| compound | symmetry | system | theory | remark | result |
|---|---|---|---|---|---|
| Y2Ho4Al2C | No. 189 | - | ML-r²SCAN | - | free-carrier plasma frequency 2.07 eV |
| R-3m AgScO2(0001) on Fm-3m LiF(100) | - | - | ML-r²SCAN+rVV10 with HSE06 band edges | - | valence-band edge of AgScO2 above that of LiF 5.42 eV |
| Pd2As deposited on Ga2AsP(001) | - | - | ML-r²SCAN with HSE06 band edges | this method failed a lab check | electron injection barrier 1.24 eV |
| RbHgAuSnTe4 | No. 5 | - | ML-r²SCAN | - | hole effective mass 0.65 m0 |
| GaRhBr6 | No. 148 | - | ML-r²SCAN+U | - | direction-averaged coefficient of linear thermal expansion (CLTE) at room temperature 20.7 10⁻⁶/K |
| RhSb deposited on AlSb(001) | - | - | ML-r²SCAN | - | specific interfacial energy 0.39 J/m^2 |
| Ba2AlCoO6 | Fm-3m | - | ML-HSE | - | estimated VBM–CBM gap 0.06 eV |
| CuGaSiSe4 | No. 82 | Cu_Ga center, under the most favorable growth conditions for the defect | ML-r²SCAN with HSE06 band edges | further charges may be stable | E_form (EF at midgap) 0.06 eV |
| Hf2S(10-10)/ZrSiSe(001) interface | - | - | ML-r²SCAN+rVV10 | this method failed a lab check | ideal work of separation (W_sep) 1.23 J/m^2 |
| cubic LaAlO3(110)/SnF4(001) heterojunction | - | - | ML-r²SCAN+rVV10 with HSE06 band edges | - | valence-band edge of LaAlO3 above that of SnF4 4.11 eV |
| CaGeVSi4 | No. 11 | - | ML-r²SCAN+rVV10 | without LO-TO splitting | ω_max(Γ) 447 cm-1 |
| ScTaO4 | No. 13 | W_Ta center | an ML model of the study of a defect (r²SCAN, against HSE06's band edges, with one trapped carrier's self-interaction removed) | further charges may be stable | defect formation energy for a midgap Fermi level, minimized over the allowed atomic chemical potentials -0.58 eV |